Surrogate-model predictions (not calculations)

crystal, symmetry, system, functional, remark, result
NbZn2, Fd-3m, -, ML-r2SCAN+rVV10, -, elastic shear modulus 101 GPa
amorphous C78H10Si12 at 1.864 g/cm³, -, -, ML-r2SCAN+rVV10, a learned potential made the glass, formation energy E_f 0.48 eV/atom
In0.5Sn0.27Ba0.2P0.03O1.565 glass, -, -, ML-r2SCAN+rVV10, a learned potential made the glass, mass density (ρ) 6.25 g cm⁻³
monoclinic Sr2VN3, C2/c, Mo replacing vanadium (Mo_V), ML-HSE06 hybrid DFT, further charges may be stable, donor level (1+/0) above E_v 2.30 eV
Tl2Ga2SeS3O16, Pnma, -, ML-r2SCAN meta-GGA, -, hole effective mass m_h* 7.6 m_e
monoclinic Ga4Rh3AuSe9O3(1 1 0) slab, Pc, -, ML-r2SCAN meta-GGA, -, ionization potential 5.74 eV
cubic LiCl(100) on hexagonal CdSe(10-10), -, -, ML-r2SCAN+rVV10 with HSE06 band edges, -, barrier height for holes going from LiCl to CdSe -2.13 eV
Ba3CaCu2Ag4Ge2Se12, I-4, (100) surface, ML-r2SCAN meta-GGA, -, specific surface energy 0.35 J m-2
hexagonal Hf, P6/mmm, Cu as a dilute alloying solute, ML-r2SCAN meta-GGA, -, solution energy relative to the elemental solute 0.66 eV
In0.25Ga0.75As0.125Sb0.875/In0.3125Ga0.6875As0.3125Sb0.6875 heterojunction on GaSb(001), -, -, ML-HSE06 with spin–orbit coupling, this method failed a lab check, barrier height for holes going from In0.25Ga0.75As0.125Sb0.875 to In0.3125Ga0.6875As0.3125Sb0.6875 0.10 eV
rhombohedral Ce3YCu8In4, R-3m, "neutral Cu monovacancy (V_Cu), Cu-rich growth conditions", ML-r2SCAN meta-GGA, -, defect formation enthalpy ΔH_f 0.34 eV
tetragonal BaLaFeMoO6, P-42c, -, ML-r2SCAN+U, without LO-TO splitting, highest optical phonon frequency at Γ 724 cm-1
"Al2O3–TaZn interface, with 7 interfacial O atoms per nm²", -, -, ML-r2SCAN meta-GGA, a learned potential made the glass; this method failed a lab check, effective metal work function 4.69 eV
cubic NaCl(100) on tetragonal SnO2(100), -, -, ML-r2SCAN+rVV10 with HSE06 band edges, -, barrier height for holes going from NaCl to SnO2 0.50 eV
rhombohedral Ca2ZrHf6O16, R-3, "neutral O monovacancy (V_O), O-rich growth conditions", ML-r2SCAN meta-GGA, -, defect formation enthalpy ΔH_f 6.56 eV
Y(0001)/BaO-terminated BaZrO3(001), -, -, ML-r2SCAN+rVV10, this method failed a lab check, work of separation 1.16 J m-2